Surrogate-model predictions

The barium-beryllium pair (Ba_Hf–Be_Hf) in m-HfO2 was studied in ML-estimated DFT-HSE06, where its binding energy (positive = bound) for neutral pair from neutral constituents equals 2.59 eV.

Within ML-DFT-HSE06, the phosphorus-chromium pair (P_Al–Cr_i) in alpha-Al2O3 (space group R-3c) (remark: shallow levels aren't counted) is found to have a (3-/2-) triple acceptor level above the valence band of 7.34 eV.